Values estimated by a neural network for known or invented materials (not simulated directly):

When In0.5625Al0.4375P/Ge, pseudomorphic on GaAs(001) is calculated with ML-HSE06 + spin-orbit coupling (remark: this method failed a lab check), the valence-band offset (first layer minus the second layer) is -1.24 eV.

We ran ML-HSE06 + spin-orbit coupling on In0.75Ga0.25P/GaAs0.5625P0.4375, pseudomorphic on GaAs(001) (remark: this method failed a lab check) and found that its valence-band offset (first layer minus the second layer) is -0.24 eV.

When InAs0.4375P0.5625/In0.8125Ga0.1875P, pseudomorphic on InP(001) is calculated with ML-HSE06 + spin-orbit coupling (remark: this method failed a lab check), the valence-band offset (first layer minus the second layer) is 0.22 eV.

We ran ML-HSE06 + spin-orbit coupling on Al0.25Ga0.75N/Mg0.125Zn0.875O, pseudomorphic on GaN(0001) (remark: this method failed a lab check) and found that its valence-band offset (first layer minus the second layer) is -0.17 eV.

When Al0.5625Ga0.4375As0.1875P0.8125/In0.4375Al0.5625As0.4375P0.5625, pseudomorphic on InP(001) is calculated with ML-HSE06 + spin-orbit coupling (remark: this method failed a lab check), the valence-band offset (first layer minus the second layer) is 0.14 eV.

When In0.6875Al0.3125As0.625P0.375/In0.5Al0.5As0.375P0.625, pseudomorphic on In0.25Ga0.75As(001) is calculated with ML-HSE06 + spin-orbit coupling (remark: this method failed a lab check), the valence-band offset (first layer minus the second layer) is 0.32 eV.

When In0.3125Ga0.6875As0.375P0.625/In0.0625Al0.9375P, pseudomorphic on GaAs(001) is calculated with ML-HSE06 + spin-orbit coupling (remark: this method failed a lab check), the valence-band offset (first layer minus the second layer) is 0.62 eV.

When InAs0.125P0.5625Sb0.3125/InAs0.25P0.4375Sb0.3125, pseudomorphic on GaP0.1875Sb0.8125(001) is calculated with ML-HSE06 + spin-orbit coupling (remark: this method failed a lab check), the valence-band offset (first layer minus the second layer) is -0.04 eV.

We ran ML-HSE06 + spin-orbit coupling on In0.625Al0.375As/In0.25Al0.75As, pseudomorphic on InP(001) (remark: this method failed a lab check) and found that its valence-band offset (first layer minus the second layer) is 0.15 eV.

We ran ML-HSE06 + spin-orbit coupling on In0.6875Al0.3125As/CdS0.625Se0.375, pseudomorphic on GaSb(001) (remark: this method failed a lab check) and found that its valence-band offset (first layer minus the second layer) is 0.94 eV.

When Al0.5625Ga0.4375As0.0625Sb0.9375/In0.5Al0.0625Ga0.4375As on InAs(001) is calculated with ML-HSE06 + spin-orbit coupling (remark: this method failed a lab check), the valence-band offset (first layer minus the second layer) is 0.22 eV.

When GaN/In0.375Ga0.625N, pseudomorphic on Al0.0625Ga0.9375N(0001) is calculated with ML-HSE06 + spin-orbit coupling (remark: this method failed a lab check), the valence-band offset (first layer minus the second layer) is -0.41 eV.